Estimated by a model fitted to DFT

ML-HSE06 predicts that the S_O-Y_Zr pair in monoclinic ZrO2 (remark: shallow levels aren't counted) has a transition level below conduction band (+5/+3) of 4.03 eV. ML-HSE06 gives the P_Hf-Se_O pair in ferroelectric orthorhombic HfO2 (remark: shallow levels aren't counted) a depth of the +5/+3 level below the CBM of 5.01 eV.